Estimates, from a fitted model

For each compound: ML-estimated volume per atom [Å³]; ML-estimated highest phonon frequency [cm⁻¹]; ML-estimated Debye temperature [K]
LaFe11Mo: 13.9, 340, 358
TiN2: 8.6, 870, 904
Sn2BrF3: 21, 400, 151
GdO8Se2: 14.4, 950, 295
P6_3/mmc KCsTe: 47, 110, 120
Im-3 Nd12V6In: 27, 210, 183
Eu6InH2S4N2Cl4: 22, 920, 231
BaMg2As2O8: 12.9, 950, 418
Rb6Mo5V2O23: 17.5, 1000, 252
KSeO4: 16.3, 950, 242
Tm3Ti3Co6Sb4: 17.2, 290, 334
P63/mmc V2GeC0.7N0.3: 11.8, 700, 502
C2/m Fe0.96Co0.04Ti2S4: 16.6, 380, 414
O9H12ClN: 9.3, 3500, 308
K3Sr0.1Cd0.9B5O10: 13.4, 1400, 369
HfCu5B2O10: 10.8, 1300, 413
Li2RbBr3O9: 15.2, 850, 264
La2Sn3Ag2O10: 13.7, 710, 402
Al2In6PdO8: 14.3, 670, 391
Cu2PH4SnS3N: 15.4, 2100, 264
Y1.7Lu0.3O3: 14.8, 610, 465
Cd2Cu2SeF6: 14.1, 500, 259
P-1 Na4V6ZnH8O22: 11.4, 2000, 399
In2ZnHg4Te8: 33, 190, 146